Crystal  Symmetry  Theory  low-frequency dielectric constant
GaSbO3  Cc, No. 9  ML-r²SCAN  12
AgInGeSe4  I-4, No. 82  ML-r²SCAN and HSE06  10
Mg2Ni11O13  Immm, No. 71  ML-r²SCAN+U and HSE06  11
RbSrBi  Pnma  ML-r²SCAN  12
CoF2  P4_2/m, No. 84  ML-r²SCAN+U and HSE06  6.5
La2CF2  P-3m1, No. 164  ML-r²SCAN and HSE06  35
Cd2Ir3AuS8  Fd-3m, No. 227  ML-r²SCAN  14
Ti2VIn3O9  P-4m2, No. 115  ML-r²SCAN+U and HSE06  57
C6H8AuO4  C2/c, No. 15  ML-r²SCAN+rVV10 and HSE06  4.1
LaPS4  P-1, No. 2  ML-r²SCAN and r²SCAN+rVV10  9
Tm2Te3  R-3c, No. 167  ML-r²SCAN  16
Ca6P3N  R-3, No. 148  ML-r²SCAN and r²SCAN+rVV10  11